Surrogate-model predictions

| Compound | Method | Remark | Work of separation [J/m²] |
|---|---|---|---|
| Pm-3n V3Si(100) on P-3m1 Ho2O2Se(0001) | surrogate r2SCAN+rVV10 | this method failed a lab check: work of separation | 2.05 |